These calculated values have been blurred a little, so none is exact

Q: What does approximate HSE06 give for a complex of substitutional Al on the Ga sublattice and an extra, interstitial N atom in wurtzite GaN?
A: The E(+2/+1) − E_VBM is 0.66 eV.

Q: What does approximate HSE06 give for a nearest-neighbor pair of a F atom at an interstitial site and a N atom occupying an O site in c-In2O3 (remark: N_O–F_i can rearrange into a lower defect)?
A: The -1/-2 thermodynamic level (from VBM) is 2.22 eV.